Approximate values: calculated results with some random noise added.

The Ev(Ga₂O₃) - Ev(Y₂GeO₅) obtained with approximate r²SCAN+rVV10 with HSE06 band edges for monoclinic Y₂GeO₅(101̄) with a monoclinic Ga₂O₃(100) overlayer is about -0.70 eV.
For Pm-3m TlCl(110) on P-4m2 Ga2AsP(100) [zincblende (110)], approximate r²SCAN+rVV10 with HSE06 band edges gives the Ev(TlCl) - Ev(Ga₂AsP) as about -2.10 eV.
What does approximate r²SCAN+rVV10 with HSE06 band edges give for the Ev(CuNbO₃) - Ev(ErAuSn) of cubic ErAuSn(100) with a monoclinic CuNbO₃(110) overlayer (remark: 4f levels left out)? about -2.23 eV.
We consider rhombohedral Ba₃As₂O₈(011̄5) with a tetragonal XeF₂(110) overlayer, for which the approximate r²SCAN+rVV10 with HSE06 band edges Ev(XeF₂) - Ev(Ba₃As₂O₈) is -0.2 eV.
In this work, the Ev(Bi₂GeTe₄) - Ev(SrV₂O₆) for orthorhombic SrV₂O₆(100) with a rhombohedral Bi₂GeTe₄(0001) overlayer at the approximate r²SCAN+rVV10 with HSE06 band edges level is about 3.42 eV.
The table lists the approximate r²SCAN+rVV10 with HSE06 band edges Ev(ZnSe₂) - Ev(LaOF) for tetragonal LaOF(001) with a cubic ZnSe₂(100) overlayer as 2.17 eV.
The value we adopt for the approximate r²SCAN+rVV10 with HSE06 band edges Ev(GeAsSe) - Ev(HgI₂) of tetragonal HgI₂(001) with an orthorhombic GeAsSe(001) overlayer is about 0.13 eV.
In approximate r²SCAN+rVV10 with HSE06 band edges, the Ev(Rb₂P₃) - Ev(Bi₂OS₂) associated with tetragonal Bi₂OS₂(001) with an orthorhombic Rb₂P₃(011) overlayer is 1.18 eV.
Approximate r²SCAN+rVV10 with HSE06 band edges Ev(Li₃TaO₄) - Ev(MgMoN₂) for C2/c Li3TaO4(001) on P63/mmc MgMoN2(10-12): about -3.55 eV.
This section concerns cubic Ba₂MgWO₆(110) with a cubic AlP(110) overlayer, whose Ev(AlP) - Ev(Ba₂MgWO₆) in approximate r²SCAN+rVV10 with HSE06 band edges is 2.07 eV.
As for tetragonal AlGaAs₂(001) [zincblende (100)] with a chalcopyrite-type ZnSnSb₂(100) overlayer, the Ev(ZnSnSb₂) - Ev(AlGaAs₂) with approximate r²SCAN+rVV10 with HSE06 band edges comes out at about 1.1 eV.
For orthorhombic BaPdS₂(010) with a hexagonal BN(0001) overlayer, the Ev(BN) - Ev(BaPdS₂) at the approximate r²SCAN+rVV10 with HSE06 band edges level of theory is about -2.65 eV.
